Machine-learning estimates for materials that may not exist

crystal & space group & system & theory & remark & result \\
\hline
CdSe0.5625S0.4375/Hg0.3125Zn0.6875Se0.125Te0.875 heterojunction, (110) orientation, at the in-plane lattice constant of GaSb & - & - & ML-HSE06 with spin–orbit coupling & this method failed a lab check & hole barrier from the first layer into the second -1.07 eV \\
Ba8AsP3BrCl3 & C2/c & (11-1) surface, from the bulk band edges & ML-r²SCAN+rVV10 & - & ionization potential 3.00 eV \\
Cr2AuAgSe4 & P-6m2, No. 187 & Se antisite on the Ag site & ML-r²SCAN with HSE06 band edges & further charges may be stable & transition level above valence band (+1/0) 0.40 eV \\
Mg0.75Zn0.25Se/Mg0.875Hg0.125S heterojunction, (110) orientation, at the in-plane lattice constant of Ge & - & - & ML-HSE06 with spin–orbit coupling & this method failed a lab check & electron barrier from the first layer into the second -0.38 eV \\